Machine-learning estimates, not calculations

When Si on Ga's site next to interstitial K in β-Ga2O3 (space group C2/m) is calculated with surrogate HSE06, the binding energy ((Si$_\text{Ga}$–K$_\text{i}$)$^{2+}$ formed from Si$_\text{Ga}^{+}$ + K$_\text{i}^{+}$, positive if bound) is -0.36 eV. When Hf on Mo's site next to Sc on Mo's site in 2H-MoS2 (space group P63/mmc) is calculated with ML-predicted HSE06, the binding energy ((Hf$_\text{Mo}$–Sc$_\text{Mo}$)$^{2-}$ formed from Hf$_\text{Mo}^{-}$ + Sc$_\text{Mo}^{-}$, positive if bound) is -0.11 eV. When the complex formed by Bi at a substitutional site and O at an interstitial site (Bi$_\text{Ge}$–O$_\text{i}$) in germanium-I is calculated with surrogate HSE06, the binding energy (p-type limit, E$_{F}$ = E$_{v}$, positive if bound) is 0.01 eV. When the complex formed by Pd at a substitutional site and Mn at an interstitial site (Pd$_\text{Si}$–Mn$_\text{i}$) in diamond cubic elemental silicon (space group Fd-3m) is calculated with ML-estimated HSE06, the binding energy (neutral defects, positive if bound) is 1.56 eV.